Surrogate-model predictions

Fm-3m AcH2(111) on R-3 SbI3(01-12) was studied in surrogate r²SCAN+rVV10 (remark: this method failed a lab check: work of separation), where its work of separation equals 1.67 J/m^2.

Within surrogate r²SCAN+rVV10, P6_3/mmc Ti2AlN(10-10)/P6_3/mmc InGaO3(0001) (remark: this method failed a lab check: work of separation) is found to have a work of separation of 2.08 J/m^2.

I-42m Cu2CdSnTe4(001)/Pnnm CaCl2(010) was studied in surrogate r²SCAN+rVV10, where its work of separation equals 0.22 J/m^2.

Within surrogate r²SCAN+rVV10, Im-3m Na(110)/P4/nmm PrOCl(001) (remark: this method failed a lab check: work of separation) is found to have a work of separation of 0.24 J/m^2.

Within surrogate r²SCAN+rVV10, Pm-3m CoAl(110)/R-3m PtCoO2(11-20) is found to have a work of separation of 3.05 J/m^2.

Within surrogate r²SCAN+rVV10, P6_3/mmc Tl(10-10)/Im-3m Mo(110) is found to have a work of separation of 2.18 J/m^2.

Im-3m Cr(111)/P6_3/mmc Mg(0001) was studied in surrogate r²SCAN+rVV10, where its work of separation equals 2.28 J/m^2.

P63/mmc Ti3Al(0001) on P63/m Si3N4(10-10) was studied in surrogate r²SCAN+rVV10 (remark: this method failed a lab check: work of separation), where its work of separation equals 3.62 J/m^2.